Surrogate-model predictions

rhombohedral BaGeF6 (11-20) deposited on tetragonal CdZnTe2 (001) [zincblende (100)] | surrogate r2SCAN+rVV10 | work of separation (WoS): 0.31 J m⁻²
rhombohedral LiCoO2 (0001) deposited on rhombohedral RbLaSe2 (11-20) | surrogate r2SCAN+rVV10 | work of separation (WoS): 1.01 J m⁻²